Properties predicted by machine learning

When hafnium monosilicide on aluminum nitride (0001) is calculated with ML-r2SCAN with HSE06 band edges (remark: this method failed a lab check), the electron barrier height is 2.5 eV. We ran ML-r2SCAN with HSE06 band edges on VGe2 on β-Ga2O3(001) (remark: this method failed a lab check) and found that its electron barrier height is 0.4 eV.